Machine-learning estimates, not calculations

ZrB₂(101̄1) on La₂GeI₂(0001) by estimated r2SCAN+rVV10 (remark: this method failed a lab check: work of separation) => separation work 0.5 J m⁻²